Machine-learning estimates, not calculations

ML-estimated r²SCAN+rVV10 predicts that the interface between Tl(0001) and TaN-ended TaN(10−11) (tungsten carbide structure) (remark: this method has passed no lab check, and failed one on pairs that react) has a work of separation of 1.5 J/m².
ML-estimated r²SCAN+rVV10 predicts that Ge(110) (Fd-3m) with an Al(110) (Fm-3m) overlayer (remark: this method failed a lab check: work of separation) has a work of separation of 1.8 J/m².